Neural-network predictions for materials that may not exist (not calculations).

ML-DFT-r2SCAN predicts that hexagonal Sr3Cu(CN)3 (space group P6_3/m, No. 176) has a log moment slope with log volume of 0.16. ML-DFT-r2SCAN gives trigonal Cr4Zn2ThN (space group P-3m1, No. 164) a log moment slope with log volume of 1.09. ML-DFT-r2SCAN predicts that tetragonal Lu2FeZn8 (space group P4/mmm, No. 123) has a log moment slope with log volume of 0.85. ML-DFT-r2SCAN gives tetragonal Ta4Co5Zn (space group P4/mmm, No. 123) a log moment slope with log volume of 1.45. ML-r2SCAN+U predicts that Mg17CoO18 (space group P-3m1) has a log moment slope with log volume of -0.01. ML-DFT-r2SCAN gives Nb3ReNi3Ir9 (space group Imm2) a log moment slope with log volume of 6.42. ML-DFT-r2SCAN gives tetragonal DyCu4Zn8 (space group I4/mmm, No. 139) (remark: 4f moments left out) a log moment slope with log volume of 0.72. ML-r2SCAN+U predicts that SrMnAsO6 (space group P-31c) has a log moment slope with log volume of 0.44. ML-r2SCAN+U predicts that cubic Ca2MnBr6 (space group Fm-3m, No. 225) has a log moment slope with log volume of 0.02. ML-DFT-r2SCAN gives rhombohedral Co4PS8 (space group R3m, No. 160) a log moment slope with log volume of 2.49. ML-r2SCAN+rVV10 gives tetragonal MnCoAsF (space group P4/nmm, No. 129) a log moment slope with log volume of 0.41. ML-DFT-r2SCAN gives tetragonal LaMnFeSn2 (space group I-4m2, No. 119) a log moment slope with log volume of 0.47. ML-DFT-r2SCAN predicts that orthorhombic LaTiCrB6 (space group Imm2, No. 44) has a log moment slope with log volume of 2.13. ML-DFT-r2SCAN gives monoclinic Ni2AlSi (space group P2_1, No. 4) a log moment slope with log volume of 2.31. ML-DFT-r2SCAN gives monoclinic Sr5ScCu4Ru2O14 (space group C2/m, No. 12) a log moment slope with log volume of 0.29. ML-DFT-r2SCAN predicts that tetragonal EuCu2Ge2 (space group I4/mmm, No. 139) has a log moment slope with log volume of 0.02.